compound & symmetry & functional & result \\
\hline
MgO(100) (Fm$\bar{3}$m) on top of Na$_{2}$O(110) (Fm$\bar{3}$m) & - & ML-r²SCAN+rVV10 with HSE06 band edges & VBM of the film relative to the substrate -0.29 eV \\
RhSr$_{3}$H$_{4}$O & P4/mmm, tetragonal & ML-DFT-r2SCAN & heat of formation -1.05 eV/atom \\